formula, symmetry, theory, result
Sn(100)/Si₂N₂O(010) interface, -, ML-r2SCAN+rVV10 with HSE06 band edges, electron Schottky barrier 4.26 eV
KGa₃P₆O₂₀, C222₁, ML-hybrid DFT (HSE06), predicted band gap Eg 6.87 eV